ML-DFT-r2SCAN predicts that a-Fe–W–B (51 at.% Fe, 13 at.% W and 36 at.% B) (remark: a learned potential made the glass) has a volumetric mass density of 9.34 g/cc. ML-r2SCAN+rVV10 predicts that amorphous Y52Hf41Mo7 oxide (remark: a learned potential made the glass) has a volumetric mass density of 6.99 g/cc. ML-r2SCAN+rVV10 predicts that melt-quenched amorphous SiMgOx (Si:Mg = 74:26) (remark: a learned potential made the glass) has a volumetric mass density of 2.45 g/cc. ML-r2SCAN+rVV10 predicts that melt-quenched amorphous Lu–As–Te (14 at.% Lu, 36 at.% As and 50 at.% Te) (remark: a learned potential made the glass) has a volumetric mass density of 5.81 g/cc. ML-r2SCAN+rVV10 predicts that melt-quenched amorphous BBiZnOx (B:Bi:Zn = 47:43:10) (remark: a learned potential made the glass) has a volumetric mass density of 6.32 g/cc. ML-r2SCAN+rVV10 predicts that melt-quenched amorphous W–Si–Se (48 at.% W, 11 at.% Si and 41 at.% Se) (remark: a learned potential made the glass) has a volumetric mass density of 10.36 g/cc. ML-r2SCAN+rVV10 predicts that amorphous Ge40In33Sn27 oxide (remark: a learned potential made the glass) has a volumetric mass density of 5.83 g/cc. ML-r2SCAN+rVV10 gives amorphous Hf79La21 oxynitride with 38% N (remark: a learned potential made the glass) a volumetric mass density of 9.01 g/cc. ML-r2SCAN+rVV10 predicts that amorphous Al44Si29B27 oxide (remark: a learned potential made the glass) has a volumetric mass density of 2.44 g/cc. ML-r2SCAN+rVV10 gives amorphous Si60B23Ba17 oxide (remark: a learned potential made the glass) a volumetric mass density of 2.90 g/cc. ML-DFT-r2SCAN predicts that amorphous W56B33Si11 (remark: a learned potential made the glass) has a volumetric mass density of 14.69 g/cc. ML-r2SCAN+rVV10 predicts that melt-quenched amorphous Sn–As–Se–S (50 at.% Sn, 20 at.% As, 6 at.% Se and 24 at.% S) (remark: a learned potential made the glass) has a volumetric mass density of 5.19 g/cc.